Machine-learning estimates, not calculations

Crystal  Functional  Remark  Result
I4/mcm CuAl2(110)/Pm-3m HfIr3(111) interface  estimated r²SCAN+rVV10  -  work of separation (WoS) 4.8 J/m^2
Ce(111)/fluorite-type PbF2(110)  estimated r²SCAN+rVV10  this method failed a lab check: a work of adhesion's change between two substrates  interfacial cleavage energy 2.2 J/m^2
F-43m GaAs(100)/R-3m Ca2AsI(10-14) interface  estimated r²SCAN+rVV10  -  work of separation (WoS) 0.7 J/m^2
RuAl(110)/C-terminated antiperovskite-type Ti3AlC(111)  estimated r²SCAN+rVV10  this method has passed no lab check, and failed one on pairs that react  interfacial cleavage energy 4.6 J/m^2
P42/mnm Ti2N(110) on P-6m2 MoP(10-11)  estimated r²SCAN+rVV10  -  work of separation (WoS) 4.4 J/m^2
Pm-3m PrCd(111) on Pm-3m LaCd(111)  estimated r²SCAN+rVV10  -  work of separation (WoS) 2.3 J/m^2
R-3m Ge4As2Te7(0001)/P-3m1 MgI2(0001) interface  estimated r²SCAN+rVV10  -  work of separation (WoS) 0.2 J/m^2
P213 RhSi(100)/Cmcm ZrGe2(010) interface  estimated r²SCAN+rVV10  -  work of separation (WoS) 2.6 J/m^2